Surrogate-model predictions for known or invented materials (not simulated directly):

formula  space group  theory  shear modulus [GPa]
Ti₃Nb₃Al₂Tl₂Cu₄  P1  ML-r²SCAN+U+rVV10  56
Li₁₅Mg₃N₇  P3m1  ML-r2SCAN meta-GGA  60
BiCu₃O₄  I4mm  ML-r2SCAN meta-GGA  29.3
BaHf₂Co₂AsRh₇  Amm2  ML-r2SCAN meta-GGA  60
Eu3Ho3TlIrC5  P4/nmm  ML-r²SCAN+rVV10  45.7
SrMgSbF  P4/nmm  ML-r²SCAN+rVV10  27.0
CuZnAlS3  Cm  ML-r2SCAN meta-GGA  36.7
AgMn₃O₈  C2/m  ML-r²SCAN+U  30.3